Surrogate-model predictions

crystal	theory	remark	work of separation [J/m²]
monoclinic Nb2Se(001)/cubic Co2MnSi(111)	ML-predicted r²SCAN+rVV10	-	2.59
rhombohedral CaCN2(01-12)/tetragonal CaGeN2(001)	ML-predicted r²SCAN+rVV10	-	1.06
Fm-3m Al(100) on I41/amd Mo2N(001)	ML-predicted r²SCAN+rVV10	-	2.84
rhombohedral B(10-11)/rhombohedral TeO3(10-11)	ML-predicted r²SCAN+rVV10	-	4.23
orthorhombic ZnSb(001)/orthorhombic AlGaN2(010) [wurtzite (10-10)]	ML-predicted r²SCAN+rVV10	-	1.05
cubic Pd(111)/cubic AlAs(111)A	ML-predicted r²SCAN+rVV10	this method failed a lab check: work of separation	2.69
tetragonal Cu2ZnSnS4(001)/tetragonal Ba4Sb2O(001)	ML-predicted r²SCAN+rVV10	-	1.34
tetragonal Ti5Se4(100)/cubic HfW2(111)	ML-predicted r²SCAN+rVV10	-	2.23
cubic YMg(110)/tetragonal Ag2ZnSnS4(001)	ML-predicted r²SCAN+rVV10	this method failed a lab check: work of separation	2.17
Au(111) bonded to Li2O(110) (antifluorite type)	ML-predicted r²SCAN+rVV10	this method failed a lab check: a work of adhesion's change between two substrates	0.91
Pm-3m TiRu(100) on Fm-3m AcH2(110)	ML-predicted r²SCAN+rVV10	-	2.45
cubic Li3Sb(111)/rhombohedral Bi2Te3(0001)	ML-predicted r²SCAN+rVV10	-	0.62
Fm-3m NbN(100) on Cmcm Pd3S(001)	ML-predicted r²SCAN+rVV10	-	2.06
hexagonal Cr2AlC(0001)/hexagonal TaSi2(0001)	ML-predicted r²SCAN+rVV10	-	5.67
tetragonal Zr3Si(110)/hexagonal Ti3AlC2(0001)	ML-predicted r²SCAN+rVV10	-	3.68
cubic Co2FeAl(100)/W(100) (Pm-3n)	ML-predicted r²SCAN+rVV10	-	5.04